Surrogate-model predictions

Within ML-estimated r²SCAN+rVV10, C2/m Ni3Sn4(100) on R-3m RbYS2(0001) (remark: this method failed a lab check: work of separation) is found to have a work of separation of 0.3 J/m². I4/mcm Ba₃SiO₅ (112) on top of R3̄c GaF₃ (011̄2) was studied in ML-estimated r²SCAN+rVV10, where its work of separation equals 0.54 J/m².